Formula, Space group, Case, Theory, Work function Φ [eV]
monoclinic Ag2AuZn7, Cm, (22-1) slab, ML-PBEsol, 4.55
tetragonal NbGaSn2, I-42d, (110) slab, ML-r2SCAN+rVV10, 4.31